Bi4Cu2ZnSc2S11 in #36 by ML-r²SCAN → r2SCAN gap without the coupling 1.08 eV